Approximate values from a learned model (not simulated directly)

Compound & Symmetry & Method & Estimated E_gap [eV] \\
\hline
Sr₄MgZn₃ & Pmm2 & ML-r²SCAN & 0.0 \\
MgCoAcO₄ & Imma & ML-r²SCAN & 0.9 \\
Mn3Si3Tc6Pd6Au2 & C2 & ML-GGA-PBEsol & 0.0 \\
magnesium selenite (MgSeO₃) & P2₁/m & ML-r2SCAN+rVV10 & 4.4 \\